Estimated by a model fitted to DFT

monoclinic HfO2, zirconium on the hafnium site paired with a K_i interstitial
functional: ML-predicted HSE06
remark: shallow levels aren't counted
E(0/-1) − E_VBM: 5.48 eV

4H-SiC, La at a C site paired with Te replacing a C atom
functional: surrogate HSE06
remark: shallow levels aren't counted
transition level above valence band (+3/+2): 0.96 eV